At the ML-r2SCAN+U level, cadmium pyrophosphate in P-1 shows a hole mass of 4.4 m_e.
According to ML-r2SCAN+rVV10, C10H16Cu3N10Ca in P-1 has a hole mass of 8.6 m_e.
According to ML-r2SCAN+U+rVV10, CoOsO2F2 in Pmm2 has a hole mass of 1.96 m_e.
At the ML-r2SCAN+rVV10 level, CuPd2F6 in Pbca shows a hole mass of 5.3 m_e.
At the ML-DFT (r2SCAN) level, Na2TiO3 in C2/c shows a hole mass of 3.19 m_e.
According to ML-DFT (r2SCAN), Ga2SiF6 in Fm-3m has a hole mass of 2.67 m_e.
According to ML-DFT (r2SCAN), Sr2YUO6 in P2_1/c has a hole mass of 29.9 m_e.
At the ML-r2SCAN+rVV10 level, La2Mg5Al5Cu3Te17 in P222_1 shows a hole mass of 1.15 m_e.
At the ML-DFT (r2SCAN) level, Ca4GeN4 in P-1 shows a hole mass of 2.81 m_e.
At the ML-DFT (r2SCAN) level, K3Ag3Se2N2O6 in R3m shows a hole mass of 1.65 m_e.
At the ML-DFT (r2SCAN) level, Ra2La3CeMn2S10 in Cmmm shows a hole mass of 21.7 m_e.
At the ML-r2SCAN+rVV10 level, Cs4Li2AlInF12 in Fm-3m shows a hole mass of 9.7 m_e.
At the ML-r2SCAN+U level, Na2LiNbCl6 in Immm shows a hole mass of 5.7 m_e.
At the ML-DFT (r2SCAN) level, LiNiSbSe3 in P3m1 shows a hole mass of 0.97 m_e.
According to ML-DFT (r2SCAN), Cs3Ga7S12 in P2_1 has a hole mass of 4.6 m_e.
At the ML-DFT (r2SCAN) level, Fe5Ta3O15 in C2/c shows a hole mass of 5.3 m_e.
According to ML-r2SCAN+U, RhNbO4 in I-4m2 has a hole mass of 2.21 m_e.
According to ML-DFT (r2SCAN), NaCrSeS in R3m has a hole mass of 2.23 m_e.
At the ML-r2SCAN+rVV10 level, RbP2S4Cl in P1 shows a hole mass of 2.63 m_e.
According to ML-r2SCAN+rVV10, Sr3Hg3Se2S4F12 in P2_1 has a hole mass of 6.3 m_e.
At the ML-DFT (r2SCAN) level, Ga2MnO2Se2 in C2/m shows a hole mass of 1.40 m_e.
At the ML-r2SCAN+rVV10 level, CuMn10N4H4S4Cl2 in P-1 shows a hole mass of 6.1 m_e.
At the ML-DFT (r2SCAN) level, EuY3Sc4B4O18 in P1 shows a hole mass of 8.6 m_e.
According to ML-r2SCAN+rVV10, KBa6SrBi3Te3 in R3 has a hole mass of 0.90 m_e.